A fitted model's guesses for real and hypothetical materials.

Compound & Symmetry & System & Theory & Remark & Ionization energy [eV] \\
\hline
Na2AsTe2 & P212121 & (001) surface, from the bulk band edges & ML-HSE06 & - & 4.67 \\
BaSr$_{2}$Ca$_{3}$Ti$_{3}$O$_{12}$($\bar{1}$11) surface & P1 & from the bulk band edges & ML-r²SCAN & - & 5.56 \\
K$_{2}$Ag(NH$_{2}$)$_{3}$(110) surface & P4$_{2}$/m & from the bulk band edges & ML-HSE06 & - & 4.09 \\
terbium yttrium oxide TbYO$_{3}$ & Pnma & (100)-oriented surface, from the bulk band edges & ML-r²SCAN & 4f levels left out & 5.87 \\
Y$_{2}$AsO$_{5}$(311) surface & C2/c & from the bulk band edges & ML-HSE06 & - & 7.00 \\
CsInSb$_{2}$As$_{2}$(10$\bar{3}$) surface & C2 & from the bulk band edges & ML-r²SCAN & - & 4.16 \\
chromium zirconium fluoride CrZrF$_{6}$ & I4/mmm & (100)-oriented surface, from the bulk band edges & ML-r²SCAN+U & - & 5.29 \\
RbWCSeN$_{19}$(100) surface & P$\bar{1}$ & from the bulk band edges & ML-r²SCAN+rVV10 & - & 6.52 \\
(1 1 1) PtRb2Cl6 surface & #225 & from the bulk band edges & ML-HSE06 & - & 7.50 \\
Na3VOSe3 & Cmc21 & (110) surface, from the bulk band edges & ML-r²SCAN & - & 5.43 \\
Ga$_{3}$PSe$_{3}$(310) surface & C222$_{1}$ & from the bulk band edges & ML-HSE06 & - & 6.05 \\
yttrium silver tin sulfide YAgSnS$_{3}$ & Pnma & (210)-oriented surface, from the bulk band edges & ML-r²SCAN & - & 5.23 \\
YMgAl$_{6}$SiN$_{9}$(100) surface & P$\bar{1}$ & from the bulk band edges & ML-r²SCAN+rVV10 & - & 4.91 \\
Sn3(VO4)2 & P21/c & (001) surface, from the bulk band edges & ML-r²SCAN & - & 5.86 \\
sodium nickel fluoride Na$_{2}$NiF$_{4}$ & P2$_{1}$/c & (100)-oriented surface, from the bulk band edges & ML-HSE06 & - & 7.02 \\
SiP$_{2}$(100) surface & P2$_{1}$/c & from the bulk band edges & ML-r²SCAN & - & 5.65 \\
CsClF(001) surface & I4/mmm & from the bulk band edges & ML-HSE06 & - & 6.41 \\
KCaCdAlS4 & Pc & (010) surface, from the bulk band edges & ML-r²SCAN+rVV10 & - & 5.62 \\
MnHI & P4/nmm & (001) surface, from the bulk band edges & ML-r²SCAN & - & 5.91 \\
CuInCr4Se8 & F-43m & (331) surface, from the bulk band edges & ML-HSE06 & - & 5.62 \\
lutetium chromium oxide Lu$_{2}$CrO$_{6}$ & P2$_{1}$2$_{1}$2$_{1}$ & (001)-oriented surface, from the bulk band edges & ML-HSE06 & - & 8.35 \\
Ag2ZnNiO4 & C2/c & (111) surface, from the bulk band edges & ML-r²SCAN & - & 5.21 \\
intermetallic Ca$_{3}$LaBi$_{3}$(211) surface & P2$_{1}$3 & from the bulk band edges & ML-r²SCAN+rVV10 & - & 3.63 \\
K3SmV2O8 & P21/m & (100) surface, from the bulk band edges & ML-r²SCAN & 4f levels left out & 5.19 \\
CaNiMnO4 & Pmc21 & (110) surface, from the bulk band edges & ML-r²SCAN+U & - & 5.46 \\
La2ZrO5 & Pnma & (101) surface, from the bulk band edges & ML-HSE06 & - & 6.30 \\
Fr$_{3}$Rb$_{3}$Mg$_{2}$ZrS$_{7}$(101) surface & Cmce & from the bulk band edges & ML-r²SCAN & - & 4.14 \\
MgGaCrS4 & Imma & (011) surface, from the bulk band edges & ML-HSE06 & - & 5.89 \\
copper fluoride CuF$_{2}$ & Pbca & (001)-oriented surface, from the bulk band edges & ML-r²SCAN & - & 7.47 \\
SrZrF6 & Cmme & (110) surface, from the bulk band edges & ML-r²SCAN & - & 9.34 \\
Ba3YPtRuO9 & C2/m & (100) surface, from the bulk band edges & ML-r²SCAN & - & 3.61 \\
strontium yttrium iron sulfide Sr$_{2}$YFe$_{3}$S$_{8}$ & P4/mmm & (101)-oriented surface, from the bulk band edges & ML-r²SCAN+U & - & 5.52 \\